Mo₁₅Pr₁₆O₄₈Te [P1̄]; ML-hybrid DFT (HSE06) (remark: 4f moments left out); energy advantage of parallel spin alignment over the best alternative arrangement -71 meV per magnetic atom
Ga₂AuPt₂ [P4/mbm]; ML-DFT (r2SCAN); ρ_calc 15.2 g/cm^3
Hf2Cd3In2Sn [Pmmm]; ML-DFT (r2SCAN); interband ε_2 at 0.75 eV 24.6
NiCaGe₂O₆ [C2/c]; ML-r2SCAN and HSE06; sum of infrared (IR) band intensities 5934 km/mol
CuZrPuCaN₄ [Pmmm]; ML-DFT (r2SCAN); D(E_F) 0.176 per eV per atom
ordered Mg₀.₅Zn₀.₅Se [P4̄m2], Cu_Zn center; ML-r2SCAN+rVV10, against HSE06's band edges; depth of the deepest CTL from the closest band edge 1.33 eV
CaY₃Te₂IrO₁₁ [P1̄]; ML-r2SCAN shifted to the HSE06 gap; n_c(589 nm) 2.17
WNiMnO₆ [P3̄1c], T = 300 K; ML-r2SCAN+U; median lifetime of heat-carrying phonons 16.9 ps